Properties predicted by machine learning for known or invented materials (not simulated directly).

[ML-r2SCAN meta-GGA] amorphous Si47B40Al13 (remark: a learned potential made the glass): E_form = 0.16 eV/atom
[ML-r²SCAN+rVV10] amorphous Sc20.5La11.6Hf6.6O61.3 (remark: a learned potential made the glass): E_form = -3.77 eV/atom
[ML-r²SCAN+rVV10] amorphous Si28.4La4.5Zn1.7O65.3 (remark: a learned potential made the glass): E_form = -3.03 eV/atom
[ML-r²SCAN+rVV10] amorphous Hf20.6Ti6.1La4.7Nb2.4O66.3 (remark: a learned potential made the glass): E_form = -3.63 eV/atom